Output of a DFT surrogate.

## amorphous SiO2/HfO2 with an oxide layer of 75% Y and 25% Ra
ML-r²SCAN results
remark: a learned potential made the glass; this method failed a lab check; the HfO2 is largely crystalline
threshold shift: -0.636 V

## a-SiO₂/a-HfO₂ interface with Na–Tm oxide interlayer (cation ratio 75:25)
ML-r²SCAN results
remark: a learned potential made the glass; this method failed a lab check; the HfO2 is largely crystalline
threshold shift: -1.340 V